Machine-learning estimates, not calculations

Crystal & Theory & Remark & Work of separation [J/m²] \\
\hline
SrTiO₃(110) [Pm3̄m]/Sr₂NBr(101̄4) [R3̄m] interface & surrogate r2SCAN+rVV10 & - & 0.67 \\
TiN(100) [Fm3̄m]/YB₆(110) [Pm3̄m] interface & surrogate r2SCAN+rVV10 & - & 2.29 \\
Pt(110) [Fm3̄m]/NaI(110) [Fm3̄m] interface & surrogate r2SCAN+rVV10 & this method failed a lab check: work of separation & 1 \\
Fe₃Al(100) [Fm3̄m]/RuO₂(110) [P4₂/mnm] interface & surrogate r2SCAN+rVV10 & - & 4.3 \\
P21/m MoTe2(001) on P63/mmc Co(10-11) & surrogate r2SCAN+rVV10 & - & 1.42 \\
film of Nb(110) on Pd₂Si(101̄1) (Fe2P structure) & surrogate r2SCAN+rVV10 & this method has passed no lab check, and failed one on pairs that react & 3.46 \\
ScNi₂(100) [Fd3̄m]/Ti₃AlN(100) [Pm3̄m] interface & surrogate r2SCAN+rVV10 & - & 3.48 \\
P63/mmc WB2(0001) on P4/nmm HfSiS(001) & surrogate r2SCAN+rVV10 & - & 2.49 \\